At the ML-r2SCAN level, the (001) surface of NaMn5Ga6 [Immm] shows a γ_surf of 0.75 J/m2.